Values estimated by a neural network for materials that may not exist:

Calculations on NiP3 on c-BN(001) with ML-r²SCAN yield an interface energy of 4.19 J/m².